Within ML-r2SCAN+rVV10, a film of bcc Nb(110) on hexagonal WS₂(0001) (remark: this method failed a lab check) is found to have an interface separation energy of 1.6 J m⁻².
a film of trigonal Te(10-10) on cubic MnSe(100) was studied in ML-r2SCAN+rVV10 (remark: this method failed a lab check), where its interface separation energy equals 0.4 J m⁻².
Within ML-r2SCAN+rVV10, a film of orthorhombic AuSn₄(010) on cubic LaAlO₃(100) (remark: this method failed a lab check) is found to have an interface separation energy of 0.9 J m⁻².
P63mc MoN(10-10) on R-3m RbHoSe2(10-14) was studied in ML-r2SCAN+rVV10 (remark: this method failed a lab check), where its interface separation energy equals 1.1 J m⁻².
Within ML-r2SCAN+rVV10, a film of orthorhombic SnS(100) on cubic CaSe(100) (remark: this method failed a lab check) is found to have an interface separation energy of 0.4 J m⁻².
Within ML-r2SCAN+rVV10, a film of L12 CuAu₃(111) on tetragonal CuInSe₂(101) (remark: this method failed a lab check) is found to have an interface separation energy of 1.1 J m⁻².
Within ML-r2SCAN+rVV10, a film of tetragonal HfO₂(001) on hexagonal Zn(0001) (remark: this method failed a lab check) is found to have an interface separation energy of 0.6 J m⁻².
a film of tetragonal MnO₂(110) on orthorhombic Rb₂Se₃(110) was studied in ML-r2SCAN+rVV10 (remark: this method failed a lab check), where its interface separation energy equals 0.7 J m⁻².
Within ML-r2SCAN+rVV10, a film of tetragonal Sn(100) on orthorhombic SrCaGe(100) (remark: this method failed a lab check) is found to have an interface separation energy of 1.2 J m⁻².
Within ML-r2SCAN+rVV10, a film of monoclinic As₂Te₃(201) on orthorhombic Mg₂SiO₄(100) (remark: this method failed a lab check) is found to have an interface separation energy of 0.4 J m⁻².
Within ML-r2SCAN+rVV10, R-3c Al2O3(0001) on Pbca PdSe2(001) (remark: this method failed a lab check) is found to have an interface separation energy of 0.6 J m⁻².
Within ML-r2SCAN+rVV10, Pnma CaTiO3(010) on I41/amd YSi2(001) (remark: this method failed a lab check) is found to have an interface separation energy of 1.5 J m⁻².
a film of tetragonal Ta₂B(101) on ferroelectric orthorhombic ZrO₂(110) was studied in ML-r2SCAN+rVV10 (remark: this method failed a lab check), where its interface separation energy equals 2.7 J m⁻².
Within ML-r2SCAN+rVV10, a film of trigonal SrSb₂O₆(10-12) on β-BaO₂H₂(10-1) (remark: this method failed a lab check) is found to have an interface separation energy of 1.2 J m⁻².
Within ML-r2SCAN+rVV10, P21/m MoTe2(001) on P63/mmc InGaO3(11-20) (remark: this method failed a lab check) is found to have an interface separation energy of 0.5 J m⁻².
Within ML-r2SCAN+rVV10, Cmcm YSi(111) on F-43m InSb(110) (remark: this method failed a lab check) is found to have an interface separation energy of 1.1 J m⁻².
a film of fluorite-type NiSi₂(111) on tetragonal YPO₄(110) was studied in ML-r2SCAN+rVV10 (remark: this method failed a lab check), where its interface separation energy equals 0.6 J m⁻².
a film of orthorhombic BaTiO₃(010) on rock-salt NaI(110) was studied in ML-r2SCAN+rVV10 (remark: this method failed a lab check), where its interface separation energy equals 0.7 J m⁻².
a film of cubic SnTe(100) on sodalite-type Ca₄Al₆O₁₃(100) was studied in ML-r2SCAN+rVV10 (remark: this method failed a lab check), where its interface separation energy equals 0.6 J m⁻².
Within ML-r2SCAN+rVV10, a film of cubic Rb₂SnCl₆(111) on fcc Ag(110) (remark: this method failed a lab check) is found to have an interface separation energy of 0.7 J m⁻².
I4/mmm MoSi2(001) on F-43m BeSe(100), fit 2 was studied in ML-r2SCAN+rVV10 (remark: this method failed a lab check), where its interface separation energy equals 1.2 J m⁻².
Within ML-r2SCAN+rVV10, P-6m2 TaN(10-10) on Fd-3m La2Zr2O7(110) (remark: this method failed a lab check) is found to have an interface separation energy of 1.0 J m⁻².
Within ML-r2SCAN+rVV10, a film of hexagonal WC(10-10) on cubic SnF₃(100) (remark: this method failed a lab check) is found to have an interface separation energy of 0.3 J m⁻².
Within ML-r2SCAN+rVV10, a film of cubic AgBr(110) on orthorhombic Fe₃Al₂Si₄(010) (remark: this method failed a lab check) is found to have an interface separation energy of 1.8 J m⁻².
a film of monoclinic Bi₂O₃(010) on cubic HfO₂(111) was studied in ML-r2SCAN+rVV10 (remark: this method failed a lab check), where its interface separation energy equals 0.7 J m⁻².
Within ML-r2SCAN+rVV10, Fm-3m Ba2MgWO6(100) on Pnnm CaBr2(010) (remark: this method failed a lab check) is found to have an interface separation energy of 0.7 J m⁻².
a film of cubic NaCl(100) on cubic BeS(110) was studied in ML-r2SCAN+rVV10 (remark: this method failed a lab check), where its interface separation energy equals 0.2 J m⁻².
Within ML-r2SCAN+rVV10, a film of orthorhombic Mg₂SiO₄(101) on cubic SrTe(100) (remark: this method failed a lab check) is found to have an interface separation energy of 1.1 J m⁻².
R-3m PdCoO2(01-12) on P63/mmc MnSb(10-10) was studied in ML-r2SCAN+rVV10 (remark: this method failed a lab check), where its interface separation energy equals 1.4 J m⁻².
Within ML-r2SCAN+rVV10, a film of cubic Lu₂O₃(110) on 1:2 ordered perovskite Ba₃MgNb₂O₉(0001) (remark: this method failed a lab check) is found to have an interface separation energy of 2.2 J m⁻².
Within ML-r2SCAN+rVV10, P42/mnm SnO2(101) on P4/nmm BaHfN2(001) (remark: this method failed a lab check) is found to have an interface separation energy of 1.3 J m⁻².
Within ML-r2SCAN+rVV10, a film of orthorhombic CaSO₄(100) on cubic GeTe(100) (remark: this method failed a lab check) is found to have an interface separation energy of 0.3 J m⁻².